formula & space group & system & method & remark & result \\
\hline
orthorhombic CaSr2P2 & Pnma & - & ML-r²SCAN & - & shear modulus G 20 GPa \\
tetragonal FeMnLaP2(103) surface & I-4m2 & - & ML-r²SCAN+rVV10 & - & E_vac − E_F 3.6 eV \\
cubic RhMg3La & Pm-3m & - & ML-r²SCAN & - & shear modulus G 25 GPa \\
β-Al0.75In0.5Ga0.75O3/β-Al0.75In0.25GaO3 heterojunction on β-Al0.75In0.25GaO3(−201) & - & - & an ML model of a dielectric-dependent hybrid+SOC & this method failed a lab check & conduction band offset of β-Al0.75In0.25GaO3 with respect to β-Al0.75In0.5Ga0.75O3 0.3 eV \\
Cr5S8 & I4/mmm & - & ML-r²SCAN & - & average linear thermal expansion coefficient at room temperature 10 ppm/K \\
monoclinic Sr3FeCo2O6(100) surface & C2/m & - & ML-r²SCAN+U & - & IP 3.1 eV \\
monoclinic Ni2CoP2O8 & P2_1 & - & ML-r²SCAN+U & - & effective mass of holes 14 m_0 \\
tetragonal Ni2TiSi2(110) surface & I4/mmm & - & ML-r²SCAN+rVV10 & - & E_vac − E_F 4.6 eV \\
monolayer SnSe on PdBi2 & - & - & ML-r²SCAN+rVV10 with HSE06 band edges & this method failed a lab check & barrier height Φ_Bn 0.6 eV \\
Rb2CaPb2US9 & P-3c1 & (10-10) surface & ML-r²SCAN & - & IP 5.0 eV \\
orthorhombic SnHfO4 & Cmmm & nitrogen substituting for oxygen (N(O)) & ML-HSE06 & further charges may be stable & E(0/-) - E_VBM 2.2 eV \\
ScNi2Ga in contact with Si(100) & - & - & ML-r²SCAN with HSE06 band edges & this method failed a lab check & barrier height Φ_Bn 0.2 eV \\
amorphous silicon scandium calcium oxynitride (Si0.49Sc0.27Ca0.24O0.697N0.618) & - & - & ML-r²SCAN+rVV10 & a learned potential made the glass & E-modulus 123 GPa \\
monoclinic Sn12Au11ReGa6Sc6 & Pm & - & ML-r²SCAN & - & incompressibility 90 GPa \\
orthorhombic InMn5Ti6 & Immm & - & ML-r²SCAN & - & shear modulus G 49 GPa \\
cubic Pt9Ir3InAl3 & F-43m & - & ML-r²SCAN & - & predicted energy gap 0.0 eV \\